Surrogate-model predictions

## Pnma IrSi(011) on P6/mmm YbSi2(10-11)
ML-predicted r2SCAN+rVV10 results
separation work: 2.23 J/m²

## film of tetragonal TlInSe2(100) on rhombohedral TlErS2(0001)
ML-predicted r2SCAN+rVV10 results
separation work: 0.2 J/m²

## film of CsCl-type SmRh(111) on orthorhombic PbO(100)
ML-predicted r2SCAN+rVV10 results
remark: this method failed a lab check: work of separation
separation work: 1.21 J/m²

## film of skutterudite IrSb3(110) on cubic YNiBi(110)
ML-predicted r2SCAN+rVV10 results
separation work: 2.01 J/m²

## film of rhombohedral MoB2(01-12) on hexagonal VB2(10-12)
ML-predicted r2SCAN+rVV10 results
separation work: 3.74 J/m²

## film of cubic ZrMo2(111) on monoclinic ScTaO4(010)
ML-predicted r2SCAN+rVV10 results
remark: this method failed a lab check: work of separation
separation work: 1.92 J/m²

## film of orthorhombic ScGe2(021) on cubic K2Se(110)
ML-predicted r2SCAN+rVV10 results
remark: this method failed a lab check: work of separation
separation work: 0.61 J/m²

## Fm-3m LaS(100) on Pnma MoGe2(001)
ML-predicted r2SCAN+rVV10 results
separation work: 1.81 J/m²

## Pm-3m FeCo(110) on I-42d ZnSiAs2(110)
ML-predicted r2SCAN+rVV10 results
remark: this method failed a lab check: work of separation
separation work: 2.56 J/m²

## film of β-Mo2N(001) on orthorhombic Zr3AlN(001)
ML-predicted r2SCAN+rVV10 results
separation work: 3.45 J/m²

## film of C15 ScNi2(111) on hexagonal LaZn5(10-10)
ML-predicted r2SCAN+rVV10 results
separation work: 3.18 J/m²

## film of AlB2-type YSi2(11-20) on rhombohedral NaTmS2(0001)
ML-predicted r2SCAN+rVV10 results
remark: this method failed a lab check: work of separation
separation work: 0.77 J/m²